Surrogate-model predictions

the LiTl (100)/SiTe₂ (0001) interface was studied in ML-estimated r²SCAN+rVV10, where its work of separation equals 1.47 J/m².

Within ML-estimated r²SCAN+rVV10, the Ag₃Sn (100)/ZnCr₂O₄ (111) interface (remark: this method failed a lab check: work of separation) is found to have a work of separation of 1.26 J/m².

Pm-3m MgPd(111) on Pm-3m FeNi3(111) was studied in ML-estimated r²SCAN+rVV10, where its work of separation equals 3.2 J/m².

the Pt₃Ge (112)/LiZnP (110) interface was studied in ML-estimated r²SCAN+rVV10 (remark: this method failed a lab check: work of separation), where its work of separation equals 1.94 J/m².

Within ML-estimated r²SCAN+rVV10, the HgF₂ (111)/BiOBr (001) interface is found to have a work of separation of 0.29 J/m².

Fm-3m Ag(100) on P6/mmm NbB2(10-11) was studied in ML-estimated r²SCAN+rVV10, where its work of separation equals 2.21 J/m².

Pnma Ni2Si(100) on C2/m Hf2Te(100) was studied in ML-estimated r²SCAN+rVV10, where its work of separation equals 2.95 J/m².

Within ML-estimated r²SCAN+rVV10, the CrSb (0001)/HfMo₂ (100) interface is found to have a work of separation of 3.44 J/m².

Within ML-estimated r²SCAN+rVV10, the Ti₃AlC₂ (0001)/Cu₂CdGeTe₄ (103) interface (remark: this method failed a lab check: work of separation) is found to have a work of separation of 3.13 J/m².

the LaCu₂ (0001)/TaC (100) interface was studied in ML-estimated r²SCAN+rVV10, where its work of separation equals 2.33 J/m².

the ZnCl₂ (100)/6H SiC (10-10) interface was studied in ML-estimated r²SCAN+rVV10, where its work of separation equals 1.46 J/m².

Within ML-estimated r²SCAN+rVV10, the Mo₃Ge (110)/Ti₃AlC (100) interface is found to have a work of separation of 4.24 J/m².

Fm-3m Rh(110) on Pnma Ir2Si(100) was studied in ML-estimated r²SCAN+rVV10, where its work of separation equals 5.17 J/m².

Within ML-estimated r²SCAN+rVV10, Fm-3m ScS(100) on C2/c Li3TaO4(001) (remark: this method failed a lab check: work of separation) is found to have a work of separation of 0.87 J/m².

Within ML-estimated r²SCAN+rVV10, Fm-3m MgO(100) on Cmcm SnSe(111) is found to have a work of separation of 0.42 J/m².

Within ML-estimated r²SCAN+rVV10, Fm-3m Co(111) on Pnma PtGe(011) is found to have a work of separation of 2.72 J/m².

the TaIr₃ (100)/ZnTe (100) interface was studied in ML-estimated r²SCAN+rVV10 (remark: this method failed a lab check: work of separation), where its work of separation equals 2.58 J/m².

Within ML-estimated r²SCAN+rVV10, the NbRh₃ (100)/WN (0001) interface is found to have a work of separation of 5.97 J/m².

Within ML-estimated r²SCAN+rVV10, P6/mmm TaB2(0001) on P63mc GaN(0001)A (remark: this method failed a lab check: work of separation) is found to have a work of separation of 4.66 J/m².

Within ML-estimated r²SCAN+rVV10, the Mo₃Si (100)/LiOH (001) interface (remark: this method failed a lab check: work of separation) is found to have a work of separation of 0.89 J/m².

the Cd (0001)/TiAlN₂ (001) [rock salt (100)] interface was studied in ML-estimated r²SCAN+rVV10, where its work of separation equals 1.21 J/m².

Within ML-estimated r²SCAN+rVV10, the Y₂SiO₅ (10-1)/InSe (0001) [P-6m2] interface is found to have a work of separation of 0.26 J/m².

Sb (0001) on Ru-terminated RuSi (111) (caesium chloride type) was studied in ML-estimated r²SCAN+rVV10 (remark: this method has passed no lab check, and failed one on pairs that react), where its work of separation equals 1.92 J/m².

the ZrRu (100)/SrTl (110) interface was studied in ML-estimated r²SCAN+rVV10, where its work of separation equals 2.69 J/m².